Estimated by a model fitted to DFT

| compound | space group | case | theory | result |
|---|---|---|---|---|
| 3C-carborundum | F-43m | defect pair of Pd substituting for C and vanadium substituting for Si | ML-predicted DFT-HSE06 | binding energy (positive if they attract) (Pd_C(+1) + vanadium_Si(+1) → Pd_C–vanadium_Si(+2)) 0.97 eV |
| α-Al2O3 | R-3c | Sb at a site normally held by Al in the first coordination shell of substitutional Ca on the Al site | estimated HSE06 | binding energy (attraction positive) for Ca_Al(+1) + Sb_Al(+2) → Ca_Al–Sb_Al(+3) -0.15 eV |
| wurtzite AlN | - | B replacing an Al atom next to Cl substituting for N | ML-predicted HSE06 | fixed-charge binding energy for B_Al(0) + Cl_N(0) + e⁻ → B_Al–Cl_N(-1) 1.59 eV |
| beta-Ga2O3 | C2/m | interstitial potassium beside a carbon atom occupying an oxygen site | surrogate HSE06 | pair binding energy for a Fermi level at mid-gap -0.77 eV |
| hexagonal GaN | - | Y on Ga's site next to Zn on Ga's site | ML-predicted HSE06 | Fermi-level-dependent binding energy at the conduction band's bottom 0.05 eV |
| monoclinic HfO2 | P21/c | Ag on Hf's site next to interstitial O | estimated HSE06 | pair binding energy (Ag_Hf(-2) + O_i(0) → Ag_Hf–O_i(-2)) 0.79 eV |
| wurtzite ZnO | P63mc | interstitial O and one Mn atom in an interstitial position side by side | surrogate HSE06 | stabilization energy of the pair in Mn_i(+2) + O_i(0) → Mn_i–O_i(+2) 0.6 eV |
| bulk hexagonal BN | - | Br on N's site next to interstitial Fe | ML-HSE06 | binding energy (positive if they attract) (Fermi level at the conduction band's bottom) 2.22 eV |
| bulk 2H-WSe2 | - | 1NN complex of one Zr atom in place of a host W atom with Zr substituting for W | surrogate HSE06 | E_B (neutral) 0.33 eV |
| cuprite Cu2O | - | nearest-neighbor pair of interstitial chromium and substitutional magnesium on the copper sublattice | ML-predicted HSE06 | binding energy (positive if they attract) (between neutral defects) 0.85 eV |
| Ge-I | - | nearest-neighbor pair of a F_i interstitial and a molybdenum atom occupying a germanium site | ML-estimated HSE06 | E_B (neutral) 1.08 eV |
| monoclinic ZrO2 | P21/c | complex of S in place of one O atom and a Mn interstitial | ML-estimated HSE06 | binding energy with pair and constituents neutral 0.28 eV |